Learned estimates of DFT results (not first-principles results)

ML-r2SCAN meta-GGA run on a-HfSiO₄ covered by TiSi (remark: a learned potential made the glass; this method failed a lab check) finished: effective work function (EWF) = 4.05 eV
ML-r2SCAN meta-GGA run on a-Al₂O₃ covered by largely disordered Mo₃Cu (remark: a learned potential made the glass; this method failed a lab check) finished: effective work function (EWF) = 4.16 eV
ML-r2SCAN meta-GGA run on a-Al₂O₃ covered by W₃Cu (remark: a learned potential made the glass; this method failed a lab check) finished: effective work function (EWF) = 4.07 eV
ML-r2SCAN meta-GGA run on a-ZrO₂ covered by Al₃Re, with 4.5 O/nm² at the interface (remark: a learned potential made the glass; this method failed a lab check) finished: effective work function (EWF) = 3.66 eV
ML-r2SCAN meta-GGA run on Sc3Sr on amorphous SiO2 (remark: a learned potential made the glass; this method failed a lab check) finished: effective work function (EWF) = 2.89 eV
ML-r2SCAN meta-GGA run on a-Al₂O₃ covered by HfCa (remark: a learned potential made the glass; this method failed a lab check) finished: effective work function (EWF) = 3.28 eV
ML-r2SCAN meta-GGA run on a-Al₂O₃ covered by Sb₃Tl (remark: a learned potential made the glass; this method failed a lab check) finished: effective work function (EWF) = 4.21 eV
ML-r2SCAN meta-GGA run on a-HfSiO₄ covered by crystalline Hf₃NbC₄ (remark: a learned potential made the glass; this method failed a lab check) finished: effective work function (EWF) = 4.42 eV
ML-r2SCAN meta-GGA run on crystalline TaC on amorphous Al2O3 (remark: a learned potential made the glass; this method failed a lab check) finished: effective work function (EWF) = 3.80 eV
ML-r2SCAN meta-GGA run on a-ZrO₂ covered by Co₃La (remark: a learned potential made the glass; this method failed a lab check) finished: effective work function (EWF) = 3.59 eV
ML-r2SCAN meta-GGA run on crystalline NbPt on amorphous ZrO2 with 4.5 O/nm² between them (remark: a learned potential made the glass; this method failed a lab check) finished: effective work function (EWF) = 4.25 eV
ML-r2SCAN meta-GGA run on a-Al₂O₃ covered by HfSi, with 4.5 O/nm² at the interface (remark: a learned potential made the glass; this method failed a lab check) finished: effective work function (EWF) = 4.07 eV
ML-r2SCAN meta-GGA run on a-SiO₂ covered by W₃Zn (remark: a learned potential made the glass; this method failed a lab check) finished: effective work function (EWF) = 4.10 eV
ML-r2SCAN meta-GGA run on a-HfO₂ covered by Pd₃Ta (remark: a learned potential made the glass; this method failed a lab check) finished: effective work function (EWF) = 4.31 eV
ML-r2SCAN meta-GGA run on largely disordered CaW on amorphous Al2O3 (remark: a learned potential made the glass; this method failed a lab check) finished: effective work function (EWF) = 3.22 eV
ML-r2SCAN meta-GGA run on crystalline Al on amorphous ZrO2 with 4.5 O/nm² between them (remark: a learned potential made the glass; this method failed a lab check) finished: effective work function (EWF) = 3.53 eV
ML-r2SCAN meta-GGA run on a-ZrO₂ covered by InIr (remark: a learned potential made the glass; this method failed a lab check) finished: effective work function (EWF) = 4.08 eV
ML-r2SCAN meta-GGA run on a-Al₂O₃ covered by Ba₃Tl (remark: a learned potential made the glass; this method failed a lab check) finished: effective work function (EWF) = 3.23 eV
ML-r2SCAN meta-GGA run on a-HfO₂ covered by crystalline TaVN₂, with 7 O/nm² at the interface (remark: a learned potential made the glass; this method failed a lab check) finished: effective work function (EWF) = 5.21 eV
ML-r2SCAN meta-GGA run on a-Al₂O₃ covered by largely disordered LuTi (remark: a learned potential made the glass; this method failed a lab check) finished: effective work function (EWF) = 3.29 eV
ML-r2SCAN meta-GGA run on Rh3Sn on amorphous HfSiO4 (remark: a learned potential made the glass; this method failed a lab check) finished: effective work function (EWF) = 4.76 eV
ML-r2SCAN meta-GGA run on Re3Mn on amorphous SiO2 (remark: a learned potential made the glass; this method failed a lab check) finished: effective work function (EWF) = 4.25 eV
ML-r2SCAN meta-GGA run on a-HfSiO₄ covered by crystalline Pt₃W, with 7 O/nm² at the interface (remark: a learned potential made the glass; this method failed a lab check) finished: effective work function (EWF) = 6.24 eV
ML-r2SCAN meta-GGA run on a-ZrO₂ covered by Ti₃W (remark: a learned potential made the glass; this method failed a lab check) finished: effective work function (EWF) = 3.76 eV